Estimates, from a fitted model

For each compound: ML-estimated band gap [eV]; ML-estimated enthalpy of formation [eV/at.]; ML-estimated thermal conductivity [W/m·K]; ML-estimated bulk modulus B [GPa]; ML-estimated melting point [kelvin]
CaTe0.95Se0.05 = 3.68 -1.9 4.3 41.4 2147
H1.92Sb0.08 = 8.83 0.15 2.4 2.48 75.3
Hg3PdCl4O2 = 2.05 -0.72 0.8 31.8 725
YCu0.6K0.4OSe = 2.48 -2.4 2.0 75 1620
Ce1 Na1 Se3 = 1.58 -1.6 1.1 35.2 1163
Cs0.8Na1.2Ga2Se5 = 2.31 -1.0 0.74 20.5 931
Pbcn H4Na3C4Br4O4 = 4.65 -1.0 1.1 13.2 479
Ba0.0025Ca0.0475ScCuO2 = 3.95 -2.7 5.2 144 1981
TaCr25O39 = 2.90 -2.4 11 222 2354
K3Zr2P5S18 = 2.67 -0.9 1.1 17.9 983
S4 Tl2 Zn3 = 2.50 -0.74 1.2 39.8 1155
Ge1 S1 Te1 = 1.58 -0.26 2.2 20.1 813
B1 Na1 Se4 Sn1 = 2.08 -0.55 1.1 19.6 780
Ti0.8Sn0.2Se2 = 0.16 -1.0 1.9 41.5 1257
Pna2_1 Zn0.58Hg0.42Se = 1.01 -0.57 1.0 58 1287
Eu1 O3 W1 = 0.62 -2.7 4.4 174 2181